According to ML-r²SCAN, BaSrCeHfO6 [No. 2] has a mean LO phonon frequency ωLO of 62 meV.
At the ML-r²SCAN level, AgZn2Cu [Pmm2] shows a quasi-static Q_LSPR (−ε1/ε2) at 633 nm of 1.6.
According to ML-r²SCAN, Ce5Sn3 [Fmmm] has a net magnetization of 0.83 μB per atom.
At the ML-r2SCAN+rVV10 level, Y21Tl7Ni3Bi2Te30 [No. 44] shows a volumetric mass density of 6.6 g/cm3.
According to ML-r2SCAN+rVV10, Ba3MnS5 [No. 140] has a phonon free energy at 600 K of -179 meV atom⁻¹.
According to ML-r²SCAN, Pt5Al [No. 189] has a solar absorptance αs (opaque) of 31 %.
According to ML-r²SCAN, SrMgMnTe3 [Cmcm] has a mean-field estimate of the ordering temperature of 210 K.
At the ML-r2SCAN+rVV10 level, Ac3MoH12C22S7 [No. 15] shows a magnetization of 0.03 T.
According to ML-r2SCAN shifted to the HSE06 gap+SOC, BiAlSeCl4 [No. 82] has an energy at which direct absorption first reaches 10 per micrometre of 2.9 eV.
According to ML-r²SCAN, Be2Ge3Mo4Pd [No. 8] has a second-order elastic constant C33 of 332 GPa.
According to ML-r2SCAN+SOC, Sr2Nb6O15(SeO3)2 [No. 12] has a conduction band spin-splitting energy of 0 meV.
At the ML-r²SCAN level, Y3ZnAl3 [No. 130] shows an absorption cross section per unit volume of a small sphere in water from 700 to 1350 nm of 5.7 μm²/μm³.